At the ML-r2SCAN with HSE06 band edges level, Ni on Mg's site in Mg2V2O7 (space group P-1) (remark: further charges may be stable) shows a transition level above valence band (0/-1) of 3.97 eV.